Surrogate-model predictions

compound; method; remark; W_sep [J/m^2]
indium antimonide (100) [F-43m] covered by potassium chloride (100) [Fm-3m]; surrogate r²SCAN+rVV10; -; 0.3
palladium(001)–barium oxide (001) interface; surrogate r²SCAN+rVV10; this method failed a lab check: a work of adhesion's change between two substrates; 1.23
thallium bismuth sulfide (0001) [R-3m] covered by lead fluorobromide (001) [P4/nmm]; surrogate r²SCAN+rVV10; -; 0.22
P6/mmm TaB2(10-11) on Pm-3m FeNi3(111); surrogate r²SCAN+rVV10; -; 4.41
Fm-3m LaTe(100) on P42/mnm CoGa3(001); surrogate r²SCAN+rVV10; -; 1.82
Pm-3n Mo3Ge(100) on Pm-3n Mo3Si(100); surrogate r²SCAN+rVV10; -; 5.14
lithium zinc phosphide (110) [F-43m] covered by Sr₃Ti₂O₇(001) [I4/mmm]; surrogate r²SCAN+rVV10; -; 1
cobalt monosilicide (100) [P2₁3] covered by diyttrium carbide (0001) [R-3m]; surrogate r²SCAN+rVV10; -; 3.32
I-42m V3S(100) on Pm-3m HfRu(110); surrogate r²SCAN+rVV10; -; 3.74
Ta₂GaC(0001) [P6₃/mmc] covered by LaRu₂(100) [Fd-3m]; surrogate r²SCAN+rVV10; -; 4.37
tantalum nitride (11-20) [P-62m] covered by CaAg(010) [Cmcm]; surrogate r²SCAN+rVV10; -; 2.08
pentatungsten trisilicide (100) [I4/mcm] covered by tungsten monoboride (001) [I4₁/amd]; surrogate r²SCAN+rVV10; -; 2.99